Values estimated by a neural network for real and hypothetical materials.

crystal & symmetry & functional & predicted onset above band gap [eV] \\
\hline
orthorhombic SrIn₂S₄ & Cccm & ML-r²SCAN shifted to the HSE06 gap & 0.099 \\